Machine-learning estimates, not calculations

With estimated HSE06, we obtain for a Fe atom occupying an Y lattice site next to a S atom occupying an O lattice site in cubic Y<sub>2</sub>O<sub>3</sub> in Ia-3 (remark: shallow levels aren't counted) a transition level above valence band (+4/+2) of 1.05 eV.
With ML-predicted HSE06, we obtain for As on C's site next to interstitial N in 3C-SiC in F-43m (remark: shallow levels aren't counted) a transition level above valence band (+2/+1) of 0.77 eV.